Rough figures, taken from calculations and perturbed at random

* CSi (F-43m, no. 216), Va_Si-mediated Sb_Si diffusion, 3C, singly positive, unpaired electrons: 2: approximate r²SCAN E_mig for 3D diffusion 6.06 eV